| Formula | Symmetry | Case | Method | Remark | Result |
|---|---|---|---|---|---|
| Al0.125Ga0.875As0.6875P0.3125/Al0.5625Ga0.4375As0.8125Sb0.1875 grown on GaAs(001) | - | - | ML-HSE06+SOC | this method failed a lab check | valence band offset (Al0.125Ga0.875As0.6875P0.3125 relative to Al0.5625Ga0.4375As0.8125Sb0.1875) -0.20 eV |
| crystalline TaW in contact with a-ZrO2 | - | - | ML-DFT-r2SCAN | a learned potential made the glass | unrelaxed W_sep 3.58 J/m^2 |
| amorphous 80.4HfO2–8.7Ta2O5–10.9ZrO2 (mol%) | - | - | ML-r2SCAN+rVV10 | a learned potential made the glass | material density 8.90 g cm⁻³ |
| calcium cobalt oxide CaCo3O4 | Pm-3m | - | ML-DD-r2SCANH with spin-orbit coupling | - | estimated electronic band gap 3.08 eV |
| AgBO2 | R-3m | silver diffusing interstitially, ion charge: 1, path: the easiest | ML-r2SCAN on a learned potential's paths | - | migration barrier 0.18 eV |
| molybdenum telluride Mo5Te4 | C2/m | (20-1) surface plane | ML-DFT-r2SCAN | - | γ_surf 0.17 J/m^2 |
| manganese aluminum nickel telluride MnAlNiTe4 | Fd-3m | - | ML-DFT-r2SCAN | - | estimated electronic band gap 0.00 eV |
| Ti5Si3 (10−10)/CuPd (110) interface | - | - | ML-r2SCAN+rVV10 | this method failed a lab check | reversible work per unit area to separate the interface into two free surfaces 4.05 J/m^2 |